formula	space group	functional	wavelength of the reflectance dip [nm]
rhombohedral SrB₂C	R3̄m, #166	ML-DFT-r2SCAN	495
NbNi4Cu	F-43m	ML-DFT-r2SCAN	491
Ho3Rh3Ga8	Immm	ML-DFT-r2SCAN	520
MnZr4Rh5	P4/mmm	ML-DFT-r2SCAN	485
cubic MgSn	Pm3̄m, #221	ML-DFT-r2SCAN	509
Ca2Pd2Al	Immm	ML-DFT-r2SCAN	417
tetragonal La₆MgCu	I4/mmm, #139	ML-DFT-r2SCAN	592
orthorhombic Mg₂Ir₂B	Immm, #71	ML-DFT-r2SCAN	471
Ba2Ag3Al4Zn	P-4m2	ML-DFT-r2SCAN	464
Mg4Rh3	R-3	ML-DFT-r2SCAN	465
YNb2Al	P63/mmc	ML-DFT-r2SCAN	538
LaSc2Sn2	I4/mmm	ML-DFT-r2SCAN	452
cubic BaBZrNbO₆	F4̄3m, #216	ML-DFT-r2SCAN	585
BaTaGaSbO4	Pmc21	ML-DFT-r2SCAN	475
orthorhombic Ni₃Rh₅	Cmmm, #65	ML-DFT-r2SCAN	459
tetragonal MgY₂W	P4/mmm, #123	ML-DFT-r2SCAN	550
orthorhombic BiInRuO₆	Fmm2, #42	ML-DFT-r2SCAN	529
trigonal Co₂Rh₂Pt	P3̄m1, #164	ML-DFT-r2SCAN	471
monoclinic Ga₁₀Cu₁₅Ag₃Pd₂	C2/m, #12	ML-DFT-r2SCAN	475
hexagonal LuAuAl	P6̄2m, #189	ML-DFT-r2SCAN	453
Ca3NdTa5B2W	P4/mmm	ML-DFT-r2SCAN	472
monoclinic YPdAu₆	C2/m, #12	ML-DFT-r2SCAN	482
hexagonal Y₅Na₃Ge	P6₃/mcm, #193	ML-DFT-r2SCAN	480
Ba3Cu2Si4	C2/m	ML-DFT-r2SCAN	534
Lu4Ni6Sn14Pd7	Ama2	ML-DFT-r2SCAN	489
cubic ZnBi₄Te₈	F4̄3m, #216	ML-DFT-r2SCAN	527
hexagonal ZrNiGe	P6̄2m, #189	ML-DFT-r2SCAN	541
tetragonal YMg₂ZnAl	I4mm, #107	ML-DFT-r2SCAN	438
rhombohedral Sr₃HfPt₆Au	R3̄m, #166	ML-DFT-r2SCAN	568
orthorhombic CrMnPd₂	Immm, #71	ML-DFT-r2SCAN	510
orthorhombic ScZnAlSn	Pmmm, #47	ML-DFT-r2SCAN	594
orthorhombic LaPr₄Ga₂	Cmmm, #65	ML-DFT-r2SCAN	596